Estimated by a model fitted to DFT

Q: What does ML-r2SCAN+rVV10 give for ScAs(100) on top of Ni₃Sn₄(001)?
A: The work of separation is 1.34 J/m².